Estimated by a model fitted to DFT

* rhombohedral LaAlO3 (space group R-3c), Zn on La's site next to interstitial O: ML-estimated HSE06 binding energy (positive if they attract) (Fermi level at the conduction band's bottom) -0.06 eV
* 3C-silicon carbide (space group F-43m), Ga–S defect pair (Ga<sub>C</sub>–S<sub>C</sub>): ML-HSE06 binding energy (positive if they attract) (Ga_C(0) + S_C(+2) → Ga_C–S_C(+2)) 0.18 eV
* α-SnO (space group P4/nmm), Hf on Sn's site next to Zr on Sn's site: ML-estimated HSE06 binding energy (positive if they attract) (between neutral defects) 0.06 eV
* wurtzite beryllium oxide (space group P6<sub>3</sub>mc), Si–Fe defect pair (Si<sub>Be</sub>–Fe<sub>i</sub>): estimated HSE06 binding energy (positive if they attract) (Si_Be(+2) + Fe_i(+3) → Si_Be–Fe_i(+5)) -3.53 eV
* CuAu-I ordered InGaAs2 (space group P-4m2), Y on Ga's site next to interstitial Cu, an ordered alloy: ML-HSE06 binding energy (positive if they attract) (Y_Ga(0) + Cu_i(+1) → Y_Ga–Cu_i(+1)) 0.15 eV
* diamond-cubic Ge (space group Fd-3m), interstitial C next to interstitial O: ML-estimated HSE06 binding energy (positive if they attract) (C_i(+1) + O_i(0) → C_i–O_i(+1)) 1.19 eV
* zincblende Si<sub>0.5</sub>Ge<sub>0.5</sub> (space group F-43m), C–Na defect pair (C<sub>Ge</sub>–Na<sub>i</sub>), an ordered alloy: ML-predicted HSE06 binding energy (positive if they attract) (C_Ge(0) + Na_i(+1) → C_Ge–Na_i(+1)) -0.14 eV
* rutile tin dioxide (space group P4<sub>2</sub>/mnm), C–Mo defect pair (C<sub>Sn</sub>–Mo<sub>Sn</sub>): ML-HSE06 binding energy (positive if they attract) (Fermi level at the valence band's top) 0.19 eV
* aluminum nitride, Ag–Zn defect pair (Ag<sub>Al</sub>–Zn<sub>Al</sub>): ML-estimated HSE06 binding energy (positive if they attract) (Ag_Al(+1) + Zn_Al(0) → Ag_Al–Zn_Al(+1)) 0.22 eV
* anatase TiO2 (space group I41/amd), F on O's site next to W on Ti's site: ML-estimated HSE06 binding energy (positive if they attract) (F_O(+1) + W_Ti(+2) → F_O–W_Ti(+3)) -0.31 eV
* zinc-blende InP (space group F-43m), As on P's site next to a vacancy of In: ML-predicted HSE06 binding energy (positive if they attract) (As_P(0) + v_In(-2) → As_P–v_In(-2)) 0.45 eV
* silicon, Lu–Fe defect pair (Lu<sub>Si</sub>–Fe<sub>i</sub>): ML-HSE06 binding energy (positive if they attract) (Lu_Si(-1) + Fe_i(+1) → Lu_Si–Fe_i(0)) 0.8 eV
* beta-silicon nitride (space group P6<sub>3</sub>/m), Ge–Mn defect pair (Ge<sub>Si</sub>–Mn<sub>i</sub>): estimated HSE06 binding energy (positive if they attract) (Ge_Si(0) + Mn_i(0) → Ge_Si–Mn_i(0)) 0.33 eV
* monoclinic HfO2 (space group P21/c), Si on Hf's site next to Te on O's site: estimated HSE06 binding energy (positive if they attract) (Fermi level at the host's own trapped hole's level) 2.25 eV
* alpha-quartz SiO2 (space group P3221), C on O's site next to interstitial Li: ML-HSE06 binding energy (positive if they attract) (between neutral defects) 4.11 eV
* magnesium oxide, Ge–vacancy defect pair (Ge<sub>Mg</sub>–V<sub>Mg</sub>): ML-predicted HSE06 binding energy (positive if they attract) (Ge_Mg(0) + v_Mg(-2) → Ge_Mg–v_Mg(-2)) 0.34 eV
* tetragonal STO (space group I4/mcm), As–Na defect pair (As<sub>O</sub>–Na<sub>Sr</sub>): ML-HSE06 binding energy (positive if they attract) (As_O(+3) + Na_Sr(-1) → As_O–Na_Sr(+2)) 0.56 eV
* diamond (carbon), Hf–O defect pair (Hf<sub>C</sub>–O<sub>C</sub>): ML-predicted HSE06 binding energy (positive if they attract) (Hf_C(0) + O_C(+1) → Hf_C–O_C(+1)) 3.38 eV
* bixbyite indium(III) oxide, Mo–P defect pair (Mo<sub>In</sub>–P<sub>O</sub>): ML-predicted HSE06 binding energy (positive if they attract) (between neutral defects) 1.89 eV
* disilicon dinitride oxide (space group Cmc2<sub>1</sub>), S–Se defect pair (S<sub>N</sub>–Se<sub>O</sub>): ML-estimated HSE06 binding energy (positive if they attract) (S_N(-1) + Se_O(0) → S_N–Se_O(-1)) 0.52 eV
* gallium nitride, Mg–Na defect pair (Mg<sub>Ga</sub>–Na<sub>Ga</sub>): ML-predicted HSE06 binding energy (positive if they attract) (Mg_Ga(-1) + Na_Ga(-2) → Mg_Ga–Na_Ga(-3)) -1 eV
* ordered Hf<sub>0.5</sub>Zr<sub>0.5</sub>O<sub>2</sub> (space group Pc), Fe–Li defect pair (Fe<sub>Hf</sub>–Li<sub>Hf</sub>), an ordered alloy: surrogate HSE06 binding energy (positive if they attract) (Fe_Hf(+1) + Li_Hf(+1) → Fe_Hf–Li_Hf(+2)) 0.38 eV
* β-gallium(III) oxide (space group C2/m), S–N defect pair (S<sub>O</sub>–N<sub>i</sub>): estimated HSE06 binding energy (positive if they attract) (Fermi level at the host's own trapped hole's level) -1.26 eV
* rutile germania, As–Sn defect pair (As<sub>Ge</sub>–Sn<sub>Ge</sub>): ML-estimated HSE06 binding energy (positive if they attract) (As_Ge(+1) + Sn_Ge(0) → As_Ge–Sn_Ge(+1)) 0.03 eV
* zinc oxide, Na–Cl defect pair (Na<sub>Zn</sub>–Cl<sub>i</sub>): ML-predicted HSE06 binding energy (positive if they attract) (between neutral defects) 3.45 eV
* cubic CeO2, N interstitial defect paired with substitutional Mn on the Ce site: estimated HSE06 binding energy (positive if they attract) (Fermi level at mid-gap) 1.46 eV
* 2H-WSe2 (space group P63/mmc), O on Se's site next to interstitial Li: surrogate HSE06 binding energy (positive if they attract) (between neutral defects) 0.01 eV
* monoclinic zirconium dioxide, Zn–K defect pair (Zn<sub>Zr</sub>–K<sub>i</sub>): surrogate HSE06 binding energy (positive if they attract) (Zn_Zr(0) + K_i(+1) → Zn_Zr–K_i(+1)) 0.84 eV
* ZrSiO4 (space group I41/amd), Zn on Zr's site next to a vacancy of Si: ML-predicted HSE06 binding energy (positive if they attract) (between neutral defects) 1.35 eV
* cubic Y2O3 (space group Ia-3), Sr on Y's site next to interstitial Cl: estimated HSE06 binding energy (positive if they attract) (Sr_Y(-1) + Cl_i(0) → Sr_Y–Cl_i(-1)) 0.36 eV
* zinc-blende ZnSe (space group F-43m), In on Zn's site next to a vacancy of Zn: estimated HSE06 binding energy (positive if they attract) (In_Zn(+1) + v_Zn(-1) → In_Zn–v_Zn(0)) 0.57 eV
* cubic boron nitride, C–Nb defect pair (C<sub>N</sub>–Nb<sub>B</sub>): ML-predicted HSE06 binding energy (positive if they attract) (between neutral defects) 3.95 eV